Estimates, from a fitted model

For each compound: ML-estimated Debye temperature θ_D [kelvin]; ML-estimated room-temperature thermal conductivity [W/(cm K)]; ML-estimated shear modulus [GPa]; ML-estimated volume per atom [Å³]; ML-estimated bulk modulus [GPa]
EuGe2Rh2: 250 0.17 52 18.24 90
MgMo3Se4 (P-1): 260 0.019 34 20.2 71
SrSn3: 200 0.13 20 28.2 40
VSbAu: 210 0.026 35 19.55 100
CaNd4Fe2Se4O5: 290 0.020 40 18.20 90
YRu3Ge2: 380 0.11 80 16.40 180
Ge3As4Se6S3: 200 0.011 14 25.1 22
Hf2Ni0.88Rh0.12 (I4/mcm): 190 0.035 28 18.19 130
Li2Ge2Sb2S: 240 0.022 20 22.6 36
Ru0.97Fe0.03: 540 0.8 190 13.59 320
Ga2(FeSi)3: 550 0.059 100 12.76 150
PrMo2Ge2C: 350 0.12 80 16.60 150
DyIn5Co: 250 0.48 40 21.9 77
Ti0.513Nb0.027Ta0.22V0.24C: 760 0.21 200 10.27 270
YIr3H6 (R32): 290 0.21 44 9.09 140
PrNdTe: 190 0.070 26 31.3 53
Sc3SeB: 440 0.11 60 18.26 90
BaTe3HoCu: 180 0.010 21 30.5 39
Ni6Cr6C: 480 0.039 90 11.08 220
Al9Mn2Pd: 480 0.13 66 15.10 110
YAsPt: 260 0.09 50 19.89 120
LuMnSi3 (I4mm): 420 0.10 80 15.54 120
AgIr2Te3.9O0.1: 140 0.033 21 24.1 77
CdSb2: 170 0.021 16 31.0 34
Gd10Sn3Ru: 200 0.014 30 28.5 52
Mg0.6Sc0.4SbPd1.25: 260 0.12 36 19.21 100
AlCr2N: 610 0.12 100 11.20 150
LaGaTaO0.93F0.07 (P4/nmm): 260 0.060 48 18.49 120
KMgBi0.9Sb0.1: 210 0.025 15 33.1 25
Ca4BiSmO: 270 0.010 31 26.7 50
Ca2Ga3Pt: 290 0.23 37 20.4 70
Mo3Ga2C: 350 0.11 90 13.71 200